ML-r2SCAN+rVV10 predicts that Bi2Te3 [Fddd] has an energy of zero-point lattice vibrations of 14.7 meV/atom.
ML-r2SCAN meta-GGA predicts that YbAu2O4 [I41/a] has an energy of zero-point lattice vibrations of 57.3 meV/atom.
ML-r2SCAN+rVV10 predicts that ZnMg3O4 [P-43m] has an energy of zero-point lattice vibrations of 72.0 meV/atom.
ML-r2SCAN+U predicts that BiMg2Li4RbO7 [P3m1] has an energy of zero-point lattice vibrations of 67.6 meV/atom.
ML-r2SCAN meta-GGA predicts that Fe2BaF7 [C2/c] has an energy of zero-point lattice vibrations of 45.8 meV/atom.
ML-r2SCAN meta-GGA gives Ga4Ti6Sm4Ba3O27 [C2/c] an energy of zero-point lattice vibrations of 63.8 meV/atom.
ML-r2SCAN meta-GGA gives Ba3MgCa2Te2O12 [P1] an energy of zero-point lattice vibrations of 60.0 meV/atom.
ML-r2SCAN+U gives Ta7Cu3O19 [P-1] an energy of zero-point lattice vibrations of 66.2 meV/atom.
ML-r2SCAN meta-GGA predicts that RhAsP [Fdd2] has an energy of zero-point lattice vibrations of 45.6 meV/atom.
ML-r2SCAN meta-GGA gives InGdGe2O7 [P21/c] an energy of zero-point lattice vibrations of 69.6 meV/atom.
ML-r2SCAN+rVV10 predicts that Si4TeSO3 [Cmc21] has an energy of zero-point lattice vibrations of 73.3 meV/atom.
ML-r2SCAN meta-GGA predicts that Y4BiAgS8 [R3m] has an energy of zero-point lattice vibrations of 32.8 meV/atom.